amorphous ZrO2 with a Sc3Co overlayer was studied in ML-DFT (r2SCAN) (remark: a learned potential made the glass), where its unrelaxed W_sep equals 4.4 J/m2.
crystalline TiTaN2 on amorphous HfSiO4 with 7 O/nm² between them was studied in ML-DFT (r2SCAN) (remark: a learned potential made the glass), where its unrelaxed W_sep equals 3.1 J/m2.
amorphous HfSiO4 with a Ru3W overlayer was studied in ML-DFT (r2SCAN) (remark: a learned potential made the glass), where its unrelaxed W_sep equals 1.2 J/m2.
amorphous HfO2 with a Zn3Ni overlayer, with 4.5 interfacial O atoms per nm² was studied in ML-DFT (r2SCAN) (remark: a learned potential made the glass), where its unrelaxed W_sep equals 3.0 J/m2.
amorphous Al2O3 with a crystalline Y3TaN4 overlayer was studied in ML-DFT (r2SCAN) (remark: a learned potential made the glass), where its unrelaxed W_sep equals 2.0 J/m2.
Au3Mg on amorphous HfO2 was studied in ML-DFT (r2SCAN) (remark: a learned potential made the glass), where its unrelaxed W_sep equals 1.6 J/m2.
amorphous Al2O3 with a crystalline Mo3NbC4 overlayer, with 4.5 interfacial O atoms per nm² was studied in ML-DFT (r2SCAN) (remark: a learned potential made the glass), where its unrelaxed W_sep equals 2.1 J/m2.
amorphous HfO2 with a LuPd overlayer was studied in ML-DFT (r2SCAN) (remark: a learned potential made the glass), where its unrelaxed W_sep equals 3.0 J/m2.
Within ML-DFT (r2SCAN), amorphous ZrO2 with a CaTi overlayer, with 2 interfacial O atoms per nm² (remark: a learned potential made the glass) is found to have an unrelaxed W_sep of 4.0 J/m2.
amorphous Al2O3 with a NiRe overlayer was studied in ML-DFT (r2SCAN) (remark: a learned potential made the glass), where its unrelaxed W_sep equals 1.7 J/m2.
Within ML-DFT (r2SCAN), amorphous HfSiO4 with a Pb3Ir overlayer, with 7 interfacial O atoms per nm² (remark: a learned potential made the glass) is found to have an unrelaxed W_sep of 1.4 J/m2.
Within ML-DFT (r2SCAN), amorphous ZrO2 with a NiSr overlayer (remark: a learned potential made the glass) is found to have an unrelaxed W_sep of 2.5 J/m2.
amorphous ZrO2 with a Be3Ru overlayer was studied in ML-DFT (r2SCAN) (remark: a learned potential made the glass), where its unrelaxed W_sep equals 3.5 J/m2.
Within ML-DFT (r2SCAN), amorphous Al2O3 with a Mo3Zr overlayer (remark: a learned potential made the glass) is found to have an unrelaxed W_sep of 2.7 J/m2.
amorphous ZrO2 with a Re3Os overlayer was studied in ML-DFT (r2SCAN) (remark: a learned potential made the glass), where its unrelaxed W_sep equals 2.7 J/m2.
Within ML-DFT (r2SCAN), Tc3Ag on amorphous ZrO2 (remark: a learned potential made the glass) is found to have an unrelaxed W_sep of 1.2 J/m2.
Within ML-DFT (r2SCAN), amorphous Al2O3 with a largely disordered HfPt overlayer (remark: a learned potential made the glass) is found to have an unrelaxed W_sep of 3.8 J/m2.
amorphous HfO2 with a crystalline Hf3Ru overlayer, with 4.5 interfacial O atoms per nm² was studied in ML-DFT (r2SCAN) (remark: a learned potential made the glass), where its unrelaxed W_sep equals 3.8 J/m2.
amorphous HfO2 with a crystalline Hf3YN4 overlayer was studied in ML-DFT (r2SCAN) (remark: a learned potential made the glass), where its unrelaxed W_sep equals 2.6 J/m2.
amorphous SiO2 with a PdSi overlayer was studied in ML-DFT (r2SCAN) (remark: a learned potential made the glass), where its unrelaxed W_sep equals 0.4 J/m2.
crystalline Ta3MoN4 on amorphous ZrO2 was studied in ML-DFT (r2SCAN) (remark: a learned potential made the glass), where its unrelaxed W_sep equals 1.4 J/m2.
amorphous HfO2 with a largely disordered ScSr overlayer was studied in ML-DFT (r2SCAN) (remark: a learned potential made the glass), where its unrelaxed W_sep equals 3.6 J/m2.
amorphous HfO2 with a Be3Cd overlayer was studied in ML-DFT (r2SCAN) (remark: a learned potential made the glass), where its unrelaxed W_sep equals 2.7 J/m2.
amorphous ZrO2 with a crystalline Hf3V overlayer, with 7 interfacial O atoms per nm² was studied in ML-DFT (r2SCAN) (remark: a learned potential made the glass), where its unrelaxed W_sep equals 3.5 J/m2.